# Estimates from a network trained on simulations for materials that may not exist

ML-r2SCAN meta-GGA run on amorphous Si61Ta28La11 oxide (remark: a learned potential made the glass) finished: predicted gap with tail states = 4.0 eV
ML-r2SCAN meta-GGA run on amorphous Mg₃₀.₂Si₇.₆Y₆.₆Ti₂.₈O₃₆.₄N₁₆.₄ (remark: a learned potential made the glass) finished: predicted gap with tail states = 2.7 eV
ML-HSE06 hybrid DFT run on amorphous Al62La21Si17 oxide (remark: a learned potential made the glass) finished: predicted gap with tail states = 5.5 eV
ML-HSE06 hybrid DFT run on amorphous Al59Si41 oxynitride with 15% N (remark: a learned potential made the glass) finished: predicted gap with tail states = 4.6 eV
ML-r2SCAN meta-GGA run on amorphous As74Al26 oxide (remark: a learned potential made the glass) finished: predicted gap with tail states = 3.5 eV
ML-r2SCAN meta-GGA run on amorphous (Si₀.₇₆Ti₀.₂₄)O₂ (remark: a learned potential made the glass) finished: predicted gap with tail states = 3.7 eV
ML-HSE06 hybrid DFT run on amorphous Al-doped SiO₂ (20 cation % Al) (remark: a learned potential made the glass) finished: predicted gap with tail states = 6.1 eV
ML-HSE06 hybrid DFT run on amorphous gallium-germanium-antimony-selenium (6 at.% Ga, 11 at.% Ge, 25 at.% Sb and 58 at.% Se) (remark: a learned potential made the glass) finished: predicted gap without tail states = 2.0 eV
ML-r2SCAN meta-GGA run on amorphous Sb80La12Sc8 oxynitride with 21% N (remark: a learned potential made the glass) finished: predicted gap with tail states = 2.3 eV
ML-HSE06 hybrid DFT run on amorphous germanium-silicon-arsenic-tellurium-selenium (20 at.% Ge, 11 at.% Si, 24 at.% As, 37 at.% Te and 8 at.% Se) (remark: a learned potential made the glass) finished: predicted gap without tail states = 1.5 eV
ML-HSE06 hybrid DFT run on amorphous germanium-silicon-selenium (56 at.% Ge, 10 at.% Si and 34 at.% Se) (remark: a learned potential made the glass) finished: predicted gap without tail states = 1.6 eV
ML-r2SCAN meta-GGA run on amorphous Al71Sb20Ta9 oxynitride with 37% N (remark: a learned potential made the glass) finished: predicted gap with tail states = 2.5 eV
ML-r2SCAN meta-GGA run on amorphous Si68Al27Ta5 oxynitride with 25% N (remark: a learned potential made the glass) finished: predicted gap with tail states = 3.3 eV
ML-r2SCAN meta-GGA run on amorphous Sb93Al7 oxide (remark: a learned potential made the glass) finished: predicted gap with tail states = 2.4 eV
ML-r2SCAN meta-GGA run on amorphous Al-Si-Ta-O (cation ratio Al:Si:Ta = 61:36:3) (remark: a learned potential made the glass) finished: predicted gap with tail states = 4.3 eV
ML-HSE06 hybrid DFT run on amorphous germanium-arsenic-tellurium-sulfur (21 at.% Ge, 28 at.% As, 10 at.% Te and 41 at.% S) (remark: a learned potential made the glass) finished: predicted gap without tail states = 2.1 eV